Calculated results with some random noise added

approximate HSE06 run on zinc-blende ZnTe, nearest-neighbour configuration of the Al_Zn substitutional defect and a single Cl atom replacing Te (remark: the host may rearrange around Al_Zn–Cl_Te(0); Al_Zn–Cl_Te(-2) can rearrange into a lower defect; the host may rearrange around Al_Zn–Cl_Te(-2); Al_Zn–Cl_Te can rearrange into a lower defect) finished: thermodynamic 0/-2 level above the valence band = 2 eV
approximate HSE06 run on wurtzite AlN, S_N substitution beside Hf substituting for Al finished: ε(+2/+1) − E_V = 3.84 eV